Estimates, from a fitted model

Columns: ML-estimated fundamental band gap [electron-volts]; ML-estimated indentation hardness [GPa]; ML-estimated Debye temperature θ_D [K]; ML-estimated room-temperature thermal conductivity [W/(m K)]
Ba3Cu2H2O4 2.32 4.1 280 1.6
CdAg2SnS4 (cadmium silver tin sulfide) 1.82 1.6 200 1.0
K2SnI6 (potassium tin iodide) 1.52 0.58 110 0.48
Bi1.96Sb0.04Se3 0.39 1.1 180 1.0
Tl2InGa0.8Al0.2Te4 0.95 1.0 140 0.41
TlTe2Br4.8Cl0.2 1.99 0.61 120 0.41
Ba3Sm2(PSe4)4 2.19 2.0 190 0.71
LuV0.75P0.25O4 3.66 7.9 420 5.5
BaMg2N2 2.32 7.0 450 4.4
ZnH8C2Cl0.02Br1.98N2 4.69 1.2 250 1.2
CaGa3.94Al0.06O7 4.88 6.7 410 4.9
K2Hg3(SiSe4)2 2.29 1.3 150 0.44
Ba3S4 2.55 1.9 220 1.0
La0.4Ce0.6NbTeO6 2.81 5.5 350 1.3
Fe0.33V0.8O0.2Se2 0.53 2.8 210 2.1
Zn3Cl2O3 4.03 2.6 280 3.4